Compound; Functional; Remark; Barrier height Φ_Bn [eV]
YGa6 on Ga2AsP(001); ML-r²SCAN with HSE06 band edges; this method failed a lab check; 0.8
Ti5Te4/Si (111) Schottky junction; ML-r²SCAN with HSE06 band edges; this method failed a lab check; 0.4
Ta2AlC/diamond (100) Schottky junction; ML-r²SCAN with HSE06 band edges; this method failed a lab check; 3.9
Ti3Pd5/CdZnTe2 (110) Schottky junction; ML-r²SCAN with HSE06 band edges; this method failed a lab check; 0.5